Estimates, from a fitted model

Columns: ML-estimated band gap [eV]; ML-estimated Debye θ [kelvins]
C9.2Ge0.8H8O3: 3.01 280
CuAl0.37Ga0.63Te2: 1.50 228
K2IrO3: 0.36 271
Pb2Cd3K2S8: 1.93 180
TlLuAs2S6: 1.94 192
Al0.3In0.7O: 2.17 354
Ir4ICl3O4: 1.47 190
In0.2Ga0.8As0.33P0.67: 1.98 367
S6SeF3: 2.54 182
BAgPbSe3: 1.61 148
Li0.1Zn0.9GeFeN3 (P6_3mc): 2.01 513
Rb0.3K0.7H: 4.76 257
Cs1.9Rb0.1TeBr4I2: 1.79 116
CdCs2GeS4: 3.29 163
CuTlPS3: 2.17 202
TiCaAs2O8: 3.23 467
NdAl0.7Ga0.3O3: 5.59 541
Mn2Ga2O7: 2.04 595
Ba2YAlS5: 3.49 281
Ti4Ca5O13: 3.39 622
Li2MgI4: 5.02 176
YbNdO3: 4.03 391
La2Ga0.2475Al0.0825SbS5: 1.88 258
BaAg2Se2SnS2: 1.59 172
MnBa1.4Cu0.6O4: 1.54 370
K0.06Li0.94MgPO4: 8.33 675
BiI0.44H0.56: 0.73 119
Pr2GeFe2O8: 2.26 425
ZnTm4LaPO7: 2.51 373
In0.97Al0.03Te: 0.43 163
RuVO4: 0.46 531
HgSnSm2O6: 3.31 340